Predictions of a model fitted to DFT for possibly hypothetical materials

crystal, symmetry, functional, heat of formation [eV/atom]
C4H10N8O6, P-1, ML-r²SCAN+rVV10, -0.3
MnNiPdIn, I-4m2, ML-r2SCAN, -0.3